Surrogate-model predictions

formula & theory & remark & work of separation [J m⁻²] \\
\hline
WN(0001) deposited on cubic ZrO$_{2}$(110) & estimated r2SCAN+rVV10 & this method failed a lab check: work of separation & 2.42 \\
BaPd(111) deposited on Al(100) & estimated r2SCAN+rVV10 & - & 2.01 \\
P63/mmc Ti(10-11) on Pnma Sr2Ge(100) & estimated r2SCAN+rVV10 & this method failed a lab check: work of separation & 1.68 \\
MnIr(101) deposited on TiGe$_{2}$(111) & estimated r2SCAN+rVV10 & - & 2.98 \\
Pd$_{2}$Si(10-10) deposited on V(111) & estimated r2SCAN+rVV10 & - & 4.34 \\
ErMg(110) deposited on KO(111) & estimated r2SCAN+rVV10 & this method failed a lab check: work of separation & 0.6 \\
Au(100) deposited on LiI(111) & estimated r2SCAN+rVV10 & this method failed a lab check: work of separation & 0.59 \\
Pnnm Zr2Se(100) on F-43m CuCl(100) & estimated r2SCAN+rVV10 & this method failed a lab check: work of separation & 1.32 \\
Pbcn CaNb2O6(100) on F-43m AlP(110) & estimated r2SCAN+rVV10 & - & 0.47 \\
NiAl(110) deposited on Ag(111) & estimated r2SCAN+rVV10 & - & 2.37 \\
ZrSi$_{2}$(001) deposited on Au(111) & estimated r2SCAN+rVV10 & - & 2.53 \\
HgI$_{2}$(001) deposited on AlO$_{2}$H(100) & estimated r2SCAN+rVV10 & - & 0.27 \\
GaS(0001) deposited on B$_{6}$P(0001) & estimated r2SCAN+rVV10 & - & 1.01 \\
P-3m1 ZrTe2(0001) on Pm-3m YZn(100) & estimated r2SCAN+rVV10 & - & 1.85 \\
LaPt$_{2}$(110) deposited on Ir$_{2}$Si(001) & estimated r2SCAN+rVV10 & - & 3.53 \\
P4/mmm K2PtCl4(001) on F-43m BP(100) & estimated r2SCAN+rVV10 & - & 0.32 \\
P63/mmc TaS2(0001) on R-3 La4Ti3O12(0001) & estimated r2SCAN+rVV10 & this method failed a lab check: work of separation & 0.62 \\
MgTe$_{2}$(100) deposited on Ca$_{2}$Ta$_{2}$O$_{7}$(100) & estimated r2SCAN+rVV10 & - & 1.05 \\
Be(0001)/CaTiO$_{3}$(100) interface & estimated r2SCAN+rVV10 & this method failed a lab check: a work of adhesion's change between two substrates & 1.06 \\
Pnma Ni2Ge(001) on P21/c MoO2(100) & estimated r2SCAN+rVV10 & - & 1.94 \\
Nb$_{2}$AlC(0001) deposited on Nb$_{6}$C$_{5}$(11-1) & estimated r2SCAN+rVV10 & - & 4.19 \\
R-3m SrNiF6(10-10) on P21/m TiS3(10-1) & estimated r2SCAN+rVV10 & - & 0.43 \\
P63/mmc NiSb(10-10) on R-3m NaYS2(0001) & estimated r2SCAN+rVV10 & this method failed a lab check: work of separation & 0.38 \\
Fm-3m TaC(100) on Imm2 Cu2SnTe3(101) & estimated r2SCAN+rVV10 & - & 1.05 \\